# Approximate values from a learned model for real and hypothetical materials (not simulated directly)

With ML-r2SCAN, we obtain for a dilute Ta solute in cubic W (I-43m, No. 217) a heat of solution from its element of -0.5 eV.
Calculations on the point defect Mn_Ca in cubic calcium fluoride (CaF2) (Fm-3m, No. 225) with ML-r2SCAN (remark: further charges may be stable) yield a transition level above valence band (+1/0) of 3.8 eV.
Calculations on a Bi(0001) (R-3m)/SrTe(100) (Fm-3m) stack with ML-r2SCAN+rVV10 (remark: this method failed a lab check) yield a work of separation of 0.3 J/m².
Calculations on rhombohedral Dy2CF2 (R-3m, No. 166) with ML-r2SCAN+rVV10 yield a mean electron effective mass of 0.5 m_e.
Calculations on a dilute Ag solute in Ta (Im-3m) with ML-r2SCAN yield a heat of solution from its element of 1.0 eV.
Calculations on a film of La2SiO5(10-1) (P21/c) on SiO2(10-11) (P3221), fit 2 with ML-r2SCAN+rVV10 with HSE06 band edges yield a valence offset (film less substrate) of 1.8 eV.
Calculations on a (110)-oriented tetragonal intermetallic Sc4CdIn2Rh15 surface (P4/mmm, No. 123) with ML-r2SCAN+rVV10 yield a surface energy of 2.2 J/m2.
Calculations on tetragonal sodium europium niobium oxide (NaEuNb2O6) (P4/mmm, No. 123) with ML-r2SCAN yield a bulk modulus of 191 GPa.